# ML estimates for possibly hypothetical materials (not first-principles results)

Q: What does ML-r2SCAN+rVV10 give for MnCH3PO3·H2O [P2_1, #4] (remark: without LO-TO splitting)?
A: The top optical phonon is 3552 cm-1.

Task: estimate the ML-r²SCAN result for SiO2/HfO2 (amorphous, oxide dipole layer with Yb/Nb = 75/25) (remark: a learned potential made the glass; this method failed a lab check; the HfO2 is largely crystalline).
Answer: threshold shift -0.135 V